Approximate values from a learned model for possibly hypothetical materials:

ML-r2SCAN run on B4In2O (I4/mmm, No. 139), (101) surface plane finished: workfunction = 4.37 eV